Estimated by a model fitted to DFT

ML-r2SCAN+rVV10 gives the platinum(111)/aluminum antimonide (111)A interface (remark: this method failed a lab check: work of separation) a W$_{sep}$ of 3.02 J m-2.

ML-r2SCAN+rVV10 predicts that the nickel subsulfide (01$\bar{1}$2)/Nb$_{3}$S$_{4}$(11$\bar{2}$0) interface has a W$_{sep}$ of 1.35 J m-2.

ML-r2SCAN+rVV10 gives the cubic carbon(110)/potassium triselenide (100) interface a W$_{sep}$ of 1.35 J m-2.

ML-r2SCAN+rVV10 gives Co(0001) on Mo2B(101) (CuAl2 structure) (remark: this method has passed no lab check, and failed one on pairs that react) a W$_{sep}$ of 4.48 J m-2.